Estimated by a model fitted to DFT

With surrogate HSE06 hybrid DFT, we obtain for a substitutional Ga impurity at the Si site adjacent to a substitutional vanadium impurity at the Si site in 4H-SiC a pair binding energy ((Ga_Si-vanadium_Si)⁻¹ from Ga_Si⁻¹ + vanadium_Si⁰, energy cost of separating the pair) of 0.13 eV.